Properties predicted by machine learning for known or invented materials

ML-r²SCAN+rVV10 with HSE06 band edges gives the Bi2Se3(0001)/MgB9N(10-11) heterointerface a hole barrier from Bi2Se3 into MgB9N of 0.0 eV.